{"formula": "TaYSr2O6 (31-2)", "sg": "C2/m", "xc": "ML-RPBE", "RPBE-calculated oxygen adsorption energy ΔE_O* [eV]": 1.61}
{"formula": "LiPd2Al4", "sg": "R-3m", "case": "(0001) surface", "xc": "an ML model of the study of adsorption in HSE06+D4 (starting from r2SCAN's structures)", "HSE06-D4 adsorption energy of CO [eV]": -0.78}
{"formula": "ZrCaO3 (0001)", "sg": "R-3", "xc": "an ML model of the study of adsorption in HSE06+D4 (starting from r2SCAN's structures)", "HSE06-D4 adsorption energy of CO [eV]": -0.41}
{"formula": "GdSnNi4 (010)", "sg": "Cmcm", "xc": "ML-RPBE", "ΔE_COOH* (RPBE) [eV]": -1.23}
{"formula": "Hf2CN (100)", "sg": "Pn-3", "xc": "ML-r2SCAN", "CO adsorption energy (r2SCAN) [eV]": -1.08}
{"formula": "AlReSn (11-21)", "sg": "P-62m", "xc": "an ML model of the study of adsorption in HSE06 (starting from r2SCAN's structures)", "adsorption energy E_ads of H2O calculated with the HSE06 hybrid functional [eV]": -0.71}
{"formula": "Cu7Ta10Mg (101)", "sg": "Amm2", "xc": "ML-RPBE", "ΔE_CO* (RPBE) [eV]": -2.40}
{"formula": "ZnCu8Ca3 (11-20)", "sg": "R3m", "xc": "an ML model of the study of adsorption in HSE06+D4 (starting from r2SCAN's structures)", "hydrogen adsorption energy E_ads at the HSE06-D4 level [eV]": -0.70}